Predictions of a model fitted to DFT for materials that may not exist (not simulated directly).

* Ca3Pd4 (space group R-3), (3-2-12) surface: ML-r2SCAN+rVV10 work function 3.2 eV